Values estimated by a neural network for materials that may not exist.

Within ML-r2SCAN+rVV10, the Sb(0001)/W2B(101) interface (remark: this method failed a lab check) is found to have a work of interfacial separation per unit area of 2.2 J/m². Within ML-r2SCAN+rVV10, the Bi(0001)/Nb2C(0001) interface (remark: this method failed a lab check) is found to have a work of interfacial separation per unit area of 1.9 J/m². the Cr(110)/BeO(11−20) interface was studied in ML-r2SCAN+rVV10 (remark: this method failed a lab check), where its work of interfacial separation per unit area equals 1.1 J/m². the CuAu(101)/Li-ended LiAlO2(101) interface was studied in ML-r2SCAN+rVV10 (remark: this method failed a lab check), where its work of interfacial separation per unit area equals 0.6 J/m². Within ML-r2SCAN+rVV10, the CuZn(110)/Ni2Si(101) interface (remark: this method failed a lab check) is found to have a work of interfacial separation per unit area of 3.2 J/m². Cu3Au(111) on Sn-ended SrSnO3(010) (orthorhombic perovskite structure) was studied in ML-r2SCAN+rVV10 (remark: this method failed a lab check), where its work of interfacial separation per unit area equals 1.5 J/m². Ni(111) on TiN(110) (rock salt structure) was studied in ML-r2SCAN+rVV10 (remark: this method failed a lab check), where its work of interfacial separation per unit area equals 3.6 J/m². the Nb(110)/Ti-ended Ti3SiC2(0001) interface was studied in ML-r2SCAN+rVV10 (remark: this method failed a lab check), where its work of interfacial separation per unit area equals 4.5 J/m². Within ML-r2SCAN+rVV10, the Au(001)/NbB(111) interface (remark: this method failed a lab check) is found to have a work of interfacial separation per unit area of 3.1 J/m². the Zr(0001)/TiB(101) interface was studied in ML-r2SCAN+rVV10 (remark: this method failed a lab check), where its work of interfacial separation per unit area equals 4.3 J/m². Within ML-r2SCAN+rVV10, the Cr(110)/β-silicon nitride-structured Si3N4(0001) interface (remark: this method failed a lab check) is found to have a work of interfacial separation per unit area of 3.0 J/m². Within ML-r2SCAN+rVV10, the Cr(110)/Zr-ended SrZrO3(010) interface (remark: this method failed a lab check) is found to have a work of interfacial separation per unit area of 1.7 J/m². Os(0001) on Al-ended LiAlO2(101) (γ-LiAlO2 structure) was studied in ML-r2SCAN+rVV10 (remark: this method failed a lab check), where its work of interfacial separation per unit area equals 1.8 J/m². V(110) on YPO4(100) (zircon structure) was studied in ML-r2SCAN+rVV10 (remark: this method failed a lab check), where its work of interfacial separation per unit area equals 1.3 J/m². Pt(111) on HfN(001) (rock salt structure) was studied in ML-r2SCAN+rVV10 (remark: this method failed a lab check), where its work of interfacial separation per unit area equals 4.5 J/m². Within ML-r2SCAN+rVV10, the W(110)/Ta-ended TaB2(0001) interface (remark: this method failed a lab check) is found to have a work of interfacial separation per unit area of 6.2 J/m². the Pd(111)/Pd2Si(10−11) interface was studied in ML-r2SCAN+rVV10 (remark: this method failed a lab check), where its work of interfacial separation per unit area equals 3.2 J/m². Within ML-r2SCAN+rVV10, the Sb(0001)/YF3(111) interface (remark: this method failed a lab check) is found to have a work of interfacial separation per unit area of 0.3 J/m². Within ML-r2SCAN+rVV10, the CuZn(110)/ZnF2(100) interface (remark: this method failed a lab check) is found to have a work of interfacial separation per unit area of 0.5 J/m². Within ML-r2SCAN+rVV10, the Sn(100)/BP(110) interface (remark: this method failed a lab check) is found to have a work of interfacial separation per unit area of 1.2 J/m². Within ML-r2SCAN+rVV10, Ni(111) on V2C(111) (ζ-Fe2N structure) (remark: this method failed a lab check) is found to have a work of interfacial separation per unit area of 4.0 J/m². the Pt(111)/Y2Si2O7(110) interface was studied in ML-r2SCAN+rVV10 (remark: this method failed a lab check), where its work of interfacial separation per unit area equals 1.1 J/m². Within ML-r2SCAN+rVV10, the Ag(001)/TiAl-ended Ti3AlC(111) interface (remark: this method failed a lab check) is found to have a work of interfacial separation per unit area of 2.9 J/m². the Sb(0001)/Li3PO4(110) interface was studied in ML-r2SCAN+rVV10 (remark: this method failed a lab check), where its work of interfacial separation per unit area equals 0.2 J/m².